Surrogate-model predictions

YGe₃(010) grown on YMg(110)
functional: estimated r2SCAN+rVV10
interfacial work of separation: 2.73 J/m^2

Pd(111) grown on TaO₂(101)
functional: estimated r2SCAN+rVV10
interfacial work of separation: 3.24 J/m^2

Im-3m Ta(111) on Cmcm AgCuS(001)
functional: estimated r2SCAN+rVV10
remark: this method failed a lab check: work of separation
interfacial work of separation: 3.81 J/m^2

CaTi₂O₄(010) grown on cubic GaN(110)
functional: estimated r2SCAN+rVV10
remark: this method failed a lab check: work of separation
interfacial work of separation: 2.19 J/m^2

Re(0001) grown on YPt₂(111)
functional: estimated r2SCAN+rVV10
interfacial work of separation: 4.21 J/m^2

GaGeTe(0001) grown on SrWO₄(101)
functional: estimated r2SCAN+rVV10
interfacial work of separation: 0.3 J/m^2

Y₂MoO₆(100) grown on CaCN₂(011̄2)
functional: estimated r2SCAN+rVV10
interfacial work of separation: 0.93 J/m^2

Pmn21 Cu2MgSiSe4(010) on P21/c GeS2(001)
functional: estimated r2SCAN+rVV10
interfacial work of separation: 0.21 J/m^2

Ba₄As₂O(001) grown on ZnPtF₆(011̄2)
functional: estimated r2SCAN+rVV10
interfacial work of separation: 1.54 J/m^2

LaSn₃(110) grown on tetragonal BaTiO₃(110)
functional: estimated r2SCAN+rVV10
remark: this method failed a lab check: work of separation
interfacial work of separation: 1.26 J/m^2

Pb(111) grown on Mo₂N(001)
functional: estimated r2SCAN+rVV10
interfacial work of separation: 1.84 J/m^2

BaAg₅(101̄0) grown on CuAu(001)
functional: estimated r2SCAN+rVV10
interfacial work of separation: 2.55 J/m^2